Estimates, from a fitted model

For each compound: ML-estimated band gap [eV]; ML-estimated bulk modulus B [GPa]
CsLaW$_3$S$_8$ is 0.88, 53
monoclinic Li$_2$Sm$_2$GeS$_6$ (Cc, #9) is 2.91, 51
Cu0.75Ag0.2InTe1.7S0.3 is 0.91, 45.2
PPb$_{0.8}$Sc$_{0.2}$Se$_3$ is 1.70, 32.2
Yb$_2$Cd$_{0.98}$Pb$_{0.02}$S$_4$ is 2.40, 72
Mg$_8$CaCu$_4$Re$_3$O$_{24}$ is 1.33, 142
BaFe$_2$S$_{2.95}$O$_{0.05}$ is 0.21, 41.8
K$_2$Ca$_3$(B$_4$O$_7$)$_4$ is 5.68, 57
CdGa0.05In1.95S4 is 2.35, 77
In0.6Ga0.4N is 1.61, 151
Gd4GaSbO9 is 4.24, 123
BaPd0.99Mn0.01Br4O12 is 2.21, 22.5
Tl$_2$Se$_{0.8}$S$_{0.2}$ is 0.56, 18.0
Rb$_2$PtSe$_{10}$ is 1.46, 19.4
Cs3Sr2ZrP3O13 is 5.82, 54
Si$_{0.3}$Ga$_{0.7}$ is 0.78, 69
Pr$_2$O$_{2.9}$S$_{0.1}$ is 4.21, 133
ScCuMo2O8 is 1.42, 116
K$_{1.7}$Cs$_{0.3}$SiF$_6$ is 9.58, 21.3
Y0.2In0.8Ag3Se3 is 1.10, 44.5
Si0.06Ge1.94P (Fddd) is 0.86, 51
Ga$_4$S$_3$ is 1.87, 42.4
Ga$_{0.26}$In$_{0.74}$As$_{0.7}$Sb$_{0.3}$ is 0.35, 59
Cr$_2$K$_3$Ga$_3$Se$_{12}$ is 1.33, 23.4
Lu$_2$W$_4$O$_{11}$ is 0.89, 177
NaTeO$_3$ is 3.27, 65
K$_{1.92}$Na$_{0.08}$ZnS$_2$ is 3.76, 28.4
Cu$_{0.8028}$Li$_{0.0892}$Al$_{5.503}$Se$_{7.605}$ is 2.65, 43.6
LiNb$_3$Bi$_{3.92}$Sb$_{0.08}$O$_{12}$ is 3.08, 86
Hg$_3$O$_2$Cl$_{1.9}$I$_{0.1}$ is 2.41, 58
K$_2$TiCu$_{1.88}$Li$_{0.12}$S$_4$ is 2.06, 36.0
RbBiTe$_3$O$_8$ is 3.23, 34.6